TlPdCuF6 (P-31c)
functional: ML-r2SCAN+U
estimated dE_g/d ln V: 1.60 eV

GaP(110) (F-43m)/YCuS2(100) (Pnma)
functional: ML-r2SCAN+rVV10 with HSE06 band edges
band offset CBM(GaP) − CBM(YCuS2): 0.26 eV

NiCl2O8 (P2_1/c), (111) slab
functional: ML-r²SCAN
occupied surface-state level above the bulk VBM: 0.338 eV

BaCo2P2O8 (P2_1/c)
functional: ML-r2SCAN+U shifted to the HSE06 gap
photon energy at which the direct absorption coefficient reaches 1 μm⁻¹: 4.98 eV

NpSiS3 (R-3), Co-for-S substitution (Co_S), under the most favorable growth conditions for the defect
functional: ML-r2SCAN+rVV10 with HSE06 band edges
remark: further charges may be stable
E_form at the VBM (q = +1): 1.55 eV

Au9Zn4Nb3Zr2Ca (P-4m2)
functional: ML-r²SCAN
imaginary part of the interband dielectric function at 1.5 eV: 21.9

Zr8CoPt2 (I4/mmm)
functional: ML-r²SCAN
second-order elastic constant C33: 167 GPa

Pt3CuSc3Ge2 (P-62m)
functional: ML-r²SCAN
(ρλ)_max (worst transport axis): 35.2 ×10⁻¹⁶ Ω m²